Estimates, from a fitted model

For each compound: ML-estimated band gap [eV]; ML-estimated melting point [K]
Tb4Yb6TiSe4O13: 2.0 2000
Cu3CrTe3: 0.41 1100
Co1.25Al1.75O4: 3.5 2200
CoTaNbO6: 2.6 1900
CdAlSb0.1Bi0.9Te: 0.74 930
TlIn0.92Al0.08Te2: 0.8 1000
Cr2BiSe4: 0.46 1300
DySc2In3SO8: 3.3 2000
K4CuSb2F12: 2.6 770
La4Ge3TeSe7O10: 2.5 1300
Sm3IrO7: 0.66 2000
Sr4.75Ba0.25Si3: 0.9 1400
ZnIn2Se2.55Te1.45: 1.7 1200
MoH6SO7: 3.9 480
Y0.98La0.02O0.7H1.6: 2.7 1500
Y4SbTe4: 0.68 2000
PbTe0.45Se0.35S0.19O0.01: 0.34 1200
EuSb1.4Bi0.6S4: 1.0 1100
Na2Ge2Te5: 1.0 700
K3Tb(PS4)2: 3.1 1100
Sr3Sb2S7: 2.1 1200
CsLuCdSe3: 2.5 1400
CoIn2O4: 2.3 2100
NaGa0.9In0.1S2 (R-3m): 3.2 1100